According to ML-r2SCAN with hybrid band edges, an amorphous Ti0.6Mg0.4O1.16N0.29 gate dielectric on monolayer MoS2 (remark: a learned potential made the glass; this method failed a lab check) has an electron barrier of 1.39 eV.
According to ML-r2SCAN with hybrid band edges, an amorphous Ta0.9Zr0.1O2.45 gate dielectric on monolayer WSe2 (remark: a learned potential made the glass; this method failed a lab check) has an electron barrier of 0.29 eV.
At the ML-r2SCAN with hybrid band edges level, amorphous Nb0.6Ti0.4O1.4N0.6 on 4H-SiC (remark: a learned potential made the glass; this method failed a lab check) shows an electron barrier of -0.82 eV.
According to ML-r2SCAN with hybrid band edges, an amorphous TixZr1−xO2 (x = 0.8) gate dielectric on AlGaAs2 (remark: a learned potential made the glass; this method failed a lab check) has an electron barrier of -0.03 eV.
According to ML-r2SCAN with hybrid band edges, amorphous Sc0.7Zr0.3O1.65 on Si (remark: a learned potential made the glass; this method failed a lab check) has an electron barrier of 1.42 eV.
According to ML-r2SCAN with hybrid band edges, an amorphous Sc0.7Er0.3O1.5 gate dielectric on Si (remark: a learned potential made the glass; this method failed a lab check; 4f levels left out) has an electron barrier of 1.65 eV.
According to ML-r2SCAN with hybrid band edges, an amorphous Al0.9Ba0.1O1.45 gate dielectric on 4H-SiC (remark: a learned potential made the glass; this method failed a lab check) has an electron barrier of 0.97 eV.
At the ML-r2SCAN with hybrid band edges level, amorphous Ga0.6Ta0.4O1.9 on Ge (remark: a learned potential made the glass; this method failed a lab check) shows an electron barrier of 1.68 eV.
According to ML-r2SCAN with hybrid band edges, an amorphous Zr0.7Al0.3O1.35N0.34 gate dielectric on InP (remark: a learned potential made the glass; this method failed a lab check) has an electron barrier of 1.90 eV.
According to ML-r2SCAN with hybrid band edges, an amorphous Nb0.8Y0.2O2.3 gate dielectric on GaN (remark: a learned potential made the glass; this method failed a lab check) has an electron barrier of 0.94 eV.
According to ML-r2SCAN with hybrid band edges, amorphous Hf0.9Zr0.1O2 on GaN (remark: a learned potential made the glass; this method failed a lab check) has an electron barrier of 1.81 eV.
At the ML-r2SCAN with hybrid band edges level, an amorphous B0.9Ca0.1O1.45 gate dielectric on GaN (remark: a learned potential made the glass; this method failed a lab check) shows an electron barrier of 4.29 eV.
According to ML-r2SCAN with hybrid band edges, an amorphous Tm0.9Be0.1O1.45 gate dielectric on 4H-SiC (remark: a learned potential made the glass; this method failed a lab check; 4f levels left out) has an electron barrier of 0.13 eV.
At the ML-r2SCAN with hybrid band edges level, an amorphous La0.8Hf0.2O1.6 gate dielectric on GaN (remark: a learned potential made the glass; this method failed a lab check) shows an electron barrier of 1.79 eV.
At the ML-r2SCAN with hybrid band edges level, an amorphous Zn0.6Hf0.4O1.4 gate dielectric on Ge (remark: a learned potential made the glass; this method failed a lab check) shows an electron barrier of 1.47 eV.
According to ML-r2SCAN with hybrid band edges, after melting in r2SCAN, amorphous Dy2O3 on 3C-SiC (remark: this method failed a lab check; 4f levels left out) has an electron barrier of 2.60 eV.
At the ML-r2SCAN with hybrid band edges level, an amorphous Al0.6Ti0.4O1.7 gate dielectric on InAlAs2 (remark: a learned potential made the glass; this method failed a lab check) shows an electron barrier of 0.98 eV.
At the ML-r2SCAN with hybrid band edges level, amorphous Sc0.8La0.2O1.29N0.14 on InGaAs2 (remark: a learned potential made the glass; this method failed a lab check) shows an electron barrier of 2.61 eV.
According to ML-r2SCAN with hybrid band edges, amorphous Mg0.6Hf0.4O0.85N0.37 on monolayer WSe2 (remark: a learned potential made the glass; this method failed a lab check) has an electron barrier of 2.04 eV.
At the ML-r2SCAN with hybrid band edges level, an amorphous Hf2Al2O7 gate dielectric on 4H-SiC (remark: a learned potential made the glass; this method failed a lab check) shows an electron barrier of 1.10 eV.
At the ML-r2SCAN with hybrid band edges, after melting in r2SCAN level, an amorphous Al0.7Zr0.3O1.65 gate dielectric on Si (remark: this method failed a lab check) shows an electron barrier of 1.50 eV.
According to ML-r2SCAN with hybrid band edges, an amorphous Si3P4 gate dielectric on GaN (remark: a learned potential made the glass; this method failed a lab check) has an electron barrier of 1.12 eV.
At the ML-r2SCAN with hybrid band edges level, an amorphous Lu0.6Si0.4O1.7 gate dielectric on Ge (remark: a learned potential made the glass; this method failed a lab check) shows an electron barrier of 3.31 eV.
At the ML-r2SCAN with hybrid band edges level, an amorphous TixHf1−xO2 (x = 0.9) gate dielectric on GaSb (remark: a learned potential made the glass; this method failed a lab check) shows an electron barrier of 0.82 eV.
According to ML-r2SCAN with hybrid band edges, an amorphous Zr0.8Ta0.2S2.1 gate dielectric on 4H-SiC (remark: a learned potential made the glass; this method failed a lab check) has an electron barrier of 0.15 eV.
At the ML-r2SCAN with hybrid band edges level, an amorphous B0.8Ge0.2O1.4 gate dielectric on 4H-SiC (remark: a learned potential made the glass; this method failed a lab check) shows an electron barrier of 2.76 eV.
At the ML-r2SCAN with hybrid band edges level, an amorphous Al0.9Hf0.1O1.55 gate dielectric on Si (remark: a learned potential made the glass; this method failed a lab check) shows an electron barrier of 1.61 eV.
According to ML-r2SCAN with hybrid band edges, amorphous Si0.9B0.1O1.19N0.51 on GaN (remark: a learned potential made the glass; this method failed a lab check) has an electron barrier of 3.55 eV.
According to ML-r2SCAN with hybrid band edges, an amorphous MgxBa1−xO (x = 0.8) gate dielectric on GaN (remark: a learned potential made the glass; this method failed a lab check) has an electron barrier of 1.20 eV.
At the ML-r2SCAN with hybrid band edges level, an amorphous Ca0.6Hf0.4O1.4 gate dielectric on GaN (remark: a learned potential made the glass; this method failed a lab check) shows an electron barrier of 1.63 eV.
According to ML-r2SCAN with hybrid band edges, an amorphous CaO gate dielectric on monolayer MoSe2 (remark: a learned potential made the glass; this method failed a lab check) has an electron barrier of 2.62 eV.
At the ML-r2SCAN with hybrid band edges level, an amorphous Y0.8Mg0.2O1.4 gate dielectric on GaN (remark: a learned potential made the glass; this method failed a lab check) shows an electron barrier of 1.35 eV.